Estimates for ideal, clean interfaces

Compound & Theory & Remark & Result \\
\hline
P4/mcc TaTe4(100)/P4/nmm LaOBr(001) junction & surrogate r2SCAN+rVV10 & this method failed a lab check: work of separation & ideal work of separation (W_sep) 0.19 J/m² \\
Pm-3m SrHg(111) on P-3m1 MgO2H2(0001) & surrogate r2SCAN+rVV10 & this method failed a lab check: work of separation & ideal work of separation (W_sep) 0.77 J/m² \\
P63/mmc Cr2AlC(0001) on I4/mmm K2HgO2(110) & surrogate r2SCAN+rVV10 & this method failed a lab check: work of separation & ideal work of separation (W_sep) 2.58 J/m² \\
P21/c Pd7Se2(001)/I4/mmm NbGa3(112) junction & surrogate r2SCAN+rVV10 & - & ideal work of separation (W_sep) 2.93 J/m² \\
Fm-3m NbN(100)/I4/mcm TiSb2(101) junction & surrogate r2SCAN+rVV10 & - & ideal work of separation (W_sep) 1.4 J/m² \\
Pm-3m SmRh(111)/P-3m1 PtSe2(0001) junction & surrogate r2SCAN+rVV10 & - & ideal work of separation (W_sep) 2.04 J/m² \\
Mg(0001) on TaSi2(10−11) (C40 structure) & surrogate r2SCAN+rVV10 & this method has passed no lab check, and failed one on pairs that react & separation work 1.91 J/m² \\
Pm-3m NbRh3(111)/R-3m Ti5Al2C3(0001) junction & surrogate r2SCAN+rVV10 & - & ideal work of separation (W_sep) 5.2 J/m² \\
Im-3m Nb(110)/Cc Cu2SnS3(010) junction & surrogate r2SCAN+rVV10 & this method failed a lab check: work of separation & ideal work of separation (W_sep) 3.29 J/m² \\
P-6m2 WN(0001)/Fm-3m ZrB12(111) junction & surrogate r2SCAN+rVV10 & - & ideal work of separation (W_sep) 6.77 J/m² \\
P63/mmc AuSn(0001) on R-3m Y2C(0001) & surrogate r2SCAN+rVV10 & - & ideal work of separation (W_sep) 3.2 J/m² \\
Pm-3m LaPd3(100)/R-3m CuCrO2(1-102) junction & surrogate r2SCAN+rVV10 & this method failed a lab check: work of separation & ideal work of separation (W_sep) 1.83 J/m² \\
Im-3m W(100) on F-43m BP(110) & surrogate r2SCAN+rVV10 & this method failed a lab check: work of separation & ideal work of separation (W_sep) 4.13 J/m² \\
La(001)/HfC(110) stack & surrogate r2SCAN+rVV10 & this method has passed no lab check, and failed one on pairs that react & separation work 3.62 J/m² \\
P63/mcm Ta5N6(0001)/P63/mmc Zr2InN(0001) junction & surrogate r2SCAN+rVV10 & - & ideal work of separation (W_sep) 2.64 J/m² \\
Fm-3m NaH(100)/P63/mmc MoSe2(0001) junction & surrogate r2SCAN+rVV10 & - & ideal work of separation (W_sep) 0.29 J/m² \\